{"formula": "AcCuSe₂", "sg": "No. 14", "xc": "ML-r2SCAN", "33 component of the elastic stiffness tensor in Voigt notation [GPa]": 96}